ML-r²SCAN+rVV10 predicts that glassy Si-Ta-Hf-O (cation ratio Si:Ta:Hf = 38:33:29) (remark: a learned potential made the glass) has a ΔEf of -3.16 eV/atom.
ML-HSE predicts that Zn2SeF (R-3m, No. 166) has a predicted electronic band gap of 0.00 eV.
ML-r²SCAN+rVV10 gives glassy Ta-Ti-P-O (cation ratio Ta:Ti:P = 74:17:9) (remark: a learned potential made the glass) a ΔEf of -3.01 eV/atom.
ML-r²SCAN gives CaVAs2 (P-3m1, No. 164) a bulk modulus K of 70 GPa.
ML-r²SCAN gives Ca and Ni on each other's sites in Ca2Ni7 (R-3m) (charge: 0) an antisite pair formation energy (nearby sites) of 2.31 eV.
ML-r²SCAN gives Ti3AlC (Cmcm) a predicted electronic band gap of 0.00 eV.
ML-r²SCAN gives Ba3YZnAgPd2Au (R3m) a predicted electronic band gap of 0.00 eV.
ML-r²SCAN+rVV10 predicts that Sr(SeH)I (P63mc) has a me* of 0.56 mₑ.
ML-r²SCAN+rVV10 predicts that Ca2SnW3O12 (1 1 -2) (C2/c, No. 15) has an ionization potential of 6.44 eV.
ML-r²SCAN+rVV10 predicts that Rb3Sc3US8 (R-3m, No. 166) has an enthalpy of formation of -1.98 eV/atom.
ML-HSE predicts that FeBrF5 (F-43c, No. 219) has a predicted electronic band gap of 2.20 eV.
ML-r²SCAN predicts that Pm2O2(O2) (C2/m, No. 12) (for T = 300 K) has a phonon thermal conductivity of the isotopically pure crystal of 12.3 W m-1 K-1.
ML-HSE gives a germanium dopant on a phosphorus site (Ge(P)) in BaP3 (C2/m, No. 12) (remark: further charges may be stable) a transition level ε(0/-) measured from the VBM of 0.41 eV.
ML-r²SCAN predicts that the largely disordered PdY/SiO2 interface (remark: a learned potential made the glass) has a work of separation W_sep without relaxation of 2.97 J m-2.
ML-r²SCAN+rVV10 gives two-layer Sb4Te3S3 (remark: this method failed a lab check) a work of separation of 0.301 J m-2.
ML-r²SCAN+rVV10 with HSE06 band edges gives Co (0001)/MgCO3 (10−14) an electron Schottky barrier of 2.74 eV.
an ML model of a dielectric-dependent hybrid + spin-orbit coupling gives the KTaO3/NaNbO3 heterojunction, (001) orientation, at the in-plane lattice constant of SrTiO3 (remark: this method failed a lab check) an Ec(NaNbO3) - Ec(KTaO3) of -0.28 eV.
ML-r²SCAN+rVV10 gives glassy Si31.7P5.6O33.2N29.5 (remark: a learned potential made the glass) a Young's modulus of 148 GPa.
ML-r²SCAN gives RhTe2 on AlN (10-10) an interfacial energy of 2.17 J m-2.
ML-r²SCAN+rVV10 with HSE06 band edges gives an InSe (0001) [P6_3/mmc]/Au2O3 (110) heterostructure an Ev(InSe) - Ev(Au2O3) of 0.40 eV.
ML-r²SCAN gives Ca9MgZn2O12 (P2_1, No. 4) an ε∞ of 3.63.
ML-r²SCAN gives AgTa4Te8 (0001) (P6_3/mmc, No. 194) a hydrogen adsorption energy calculated with the r²SCAN functional of 0.26 eV.
ML-r²SCAN predicts that K2Li2VMo3O12 (0 1 0) (Cc, No. 9) has an E_surf of 0.42 J m-2.
ML-r²SCAN gives Y11Co8Bi7 (P4/mmm) an enthalpy of formation of -0.55 eV/atom.